Estimates, from a fitted model

# ML-estimated bandgap [eV]; ML-estimated bulk modulus [GPa]; ML-estimated formation enthalpy [eV/atom]; ML-estimated atomic volume Ω [Å³]; ML-estimated microhardness [HV]
CeYS3 is 1.37 81 -2.4 23.3 328
AlTa2NO5 is 2.81 231 -2.8 10.88 1440
Mn2Nb2O7 is 2.62 157 -2.6 11.75 671
CsAg2SeS6 is 2.26 19.8 -0.33 25.7 120
LiCl0.77I0.23 is 7.26 27.9 -1.9 20.2 36.8
Bi3VO7 is 2.34 61 -1.7 15.03 338
CoGa2S4 is 1.91 43.4 -0.8 19.88 407
Ba2GaSbO6 is 2.98 169 -2.6 13.11 1088
NbAgMo2S7 is 1.00 63 -0.9 18.62 385
tin(IV) chloride is 4.64 8.1 -1.1 31.7 57
monoclinic Na3FeC6N6 (P21/c) is 4.28 23.1 -0.13 15.92 162
NaCd0.3Be0.7As is 1.27 41.8 -0.43 20.2 396
Li4.19Mn0.81TeCl6 is 3.07 27.9 -1.7 20.8 96
KScTiS4 is 1.42 37.6 -1.8 23.1 242
hexagonal CsBaCO3F (P-6m2) is 6.14 42.2 -2.6 18.87 225
LiGa0.2In0.8Te2 is 1.78 28.5 -0.70 31.4 143
Fe2SiO3.84Se0.16 is 2.89 136 -2.2 11.43 651
ordered CdTe0.5S0.5 is 1.66 52 -0.62 28.8 99
CH5N2PdBr3 is 2.30 12.0 -0.32 16.00 119
Cu1.84Mn0.16HgO4 is 1.30 94 -0.68 12.36 361
Li0.5GePb1.6625Mg0.0875S4 is 2.06 35.0 -0.62 23.8 147
As1.8Sb0.2Se3 is 1.68 20.8 -0.16 25.9 61
Cu2ZnSn0.2Si0.8Se4 is 1.79 71 -0.51 21.6 310
CsSmGeS4 is 3.21 24.4 -1.5 27.8 223